Estimates for ideal, clean interfaces

Crystal & Method & Remark & Work of separation W_sep [J/m^2] \\
\hline
Fd-3m Ti2C(111) covered by P63/mmc Hf(0001) & ML-estimated r2SCAN+rVV10 & - & 5.25 \\
tungsten carbide-type TaN(10−10) with a Pb(001) overlayer & ML-estimated r2SCAN+rVV10 & this method has passed no lab check, and failed one on pairs that react & 0.84 \\
Cmcm La3TaO7(110) covered by Fm-3m Li2S(111) & ML-estimated r2SCAN+rVV10 & - & 1.48 \\
AgMg(110) on W2C(101) (ζ-Fe2N structure) & ML-estimated r2SCAN+rVV10 & this method has passed no lab check, and failed one on pairs that react & 2.59 \\
Pm-3m ZrIr3(110) covered by I4/mmm La2BiO2(103) & ML-estimated r2SCAN+rVV10 & - & 2.33 \\
Pm-3m BaNbO3(111) on Fm-3m Rb2PtCl6(111) & ML-estimated r2SCAN+rVV10 & this method failed a lab check: work of separation & 1.66 \\
MgF2(100) with a Ce(001) overlayer & ML-estimated r2SCAN+rVV10 & this method failed a lab check: a work of adhesion's change between two substrates & 0.59 \\
P63mc AlN(0001)A covered by P21/c Co2Al9(101) & ML-estimated r2SCAN+rVV10 & this method failed a lab check: work of separation & 3.83 \\
Pm-3m ScAl3(110) covered by Fm-3m Ag(100) & ML-estimated r2SCAN+rVV10 & - & 2.28 \\
Cmc21 HfGeTe4(010) covered by Fm-3m Ir2P(110) & ML-estimated r2SCAN+rVV10 & this method failed a lab check: work of separation & 1.08 \\
P-3m1 ZrTe2(0001) covered by Pm-3m LaSn3(111) & ML-estimated r2SCAN+rVV10 & - & 0.65 \\
Fd-3m YIr2(111) covered by P63/mmc Tb(0001) & ML-estimated r2SCAN+rVV10 & - & 4.05 \\